# Approximate values from a learned model for materials that may not exist (not first-principles results)

ML-r2SCAN run on crystalline Zr3Mo on amorphous Al2O3 (remark: a learned potential made the glass) finished: W_sep (unrelaxed) = 3.84 J/m^2